# Surrogate-model predictions for possibly hypothetical materials

formula & method & remark & result \\
\hline
amorphous La54Nb46 oxide & ML-r2SCAN+rVV10 & a learned potential made the glass & dens. 5.59 g/cc \\
YTaO$_4$(−111) with a Pb(111) overlayer & ML-r2SCAN+rVV10 & this method failed a lab check & ideal work of separation 0.38 J m-2 \\
Al$_{0.875}$In$_{0.125}$As/CdTe$_{0.0625}$S$_{0.9375}$ heterojunction, strained to InP (001) & ML-HSE06+SOC & this method failed a lab check & valence-band edge of the first layer above that of the second layer 0.83 eV \\
Ni$_2$B/AlP(110) & ML-r2SCAN with HSE06 band edges & this method failed a lab check & φ$_{Bn}$ 0.73 eV \\